Estimated by a model fitted to DFT

tetragonal Ti$_5$Si$_4$(101) on top of orthorhombic Ag$_3$PS$_4$(100) was studied in ML-r²SCAN+rVV10 (remark: this method failed a lab check: work of separation), where its interfacial work of separation equals 2.2 J m-2.

Within ML-r²SCAN+rVV10, α-Al(110) on top of cubic CoCr$_2$O$_4$(110) (remark: this method failed a lab check: work of separation) is found to have an interfacial work of separation of 2.7 J m-2.

Within ML-r²SCAN+rVV10, B2 NdCd(111) on top of hexagonal MoP(10$\bar{1}$0) is found to have an interfacial work of separation of 2.4 J m-2.

C2/m CoGe(110) on Fm-3m Ni(110) was studied in ML-r²SCAN+rVV10, where its interfacial work of separation equals 3.8 J m-2.

Within ML-r²SCAN+rVV10, hexagonal WC(10$\bar{1}$0) on top of chalcopyrite MgGeAs$_2$(110) (remark: this method failed a lab check: work of separation) is found to have an interfacial work of separation of 1.6 J m-2.

Al(001) deposited on MoO$_2$(100) was studied in ML-r²SCAN+rVV10 (remark: this method has passed no lab check, and failed one on pairs that react), where its interfacial work of separation equals 2.2 J m-2.

Within ML-r²SCAN+rVV10, TaN(10$\bar{1}$0) [P$\bar{6}$m2] on top of orthorhombic inverse perovskite Sr$_3$SiO(010) (remark: this method failed a lab check: work of separation) is found to have an interfacial work of separation of 1.2 J m-2.

α-Al(111) on top of orthorhombic Mo$_2$C(111) was studied in ML-r²SCAN+rVV10, where its interfacial work of separation equals 3.9 J m-2.

tetragonal V$_3$B$_2$(201) on top of CuAu-type NbIr(101) was studied in ML-r²SCAN+rVV10, where its interfacial work of separation equals 5.1 J m-2.

I41/amd Mo2N(100) on I41md NbP(103) was studied in ML-r²SCAN+rVV10, where its interfacial work of separation equals 3 J m-2.

Within ML-r²SCAN+rVV10, cubic ZrN(100) on top of rhombohedral NaScO$_2$(0001) (remark: this method failed a lab check: work of separation) is found to have an interfacial work of separation of 0.5 J m-2.

Within ML-r²SCAN+rVV10, C15 PrPt$_2$(111) on top of monoclinic CaGa$_4$O$_7$(100) (remark: this method failed a lab check: work of separation) is found to have an interfacial work of separation of 3.3 J m-2.

orthorhombic CaAg(010) on top of tetragonal BaTiO$_3$(100) was studied in ML-r²SCAN+rVV10 (remark: this method failed a lab check: work of separation), where its interfacial work of separation equals 2.1 J m-2.

Within ML-r²SCAN+rVV10, orthorhombic perovskite YScO$_3$(001) on top of orthorhombic CaH$_2$(011) is found to have an interfacial work of separation of 1.6 J m-2.

Within ML-r²SCAN+rVV10, Ir(001) deposited on N-terminated Ta$_2$N(11$\bar{2}$1) (remark: this method has passed no lab check, and failed one on pairs that react) is found to have an interfacial work of separation of 3.9 J m-2.

NaCl-type GdSb(100) on top of hexagonal TiSe(10$\bar{1}$0) was studied in ML-r²SCAN+rVV10, where its interfacial work of separation equals 1.2 J m-2.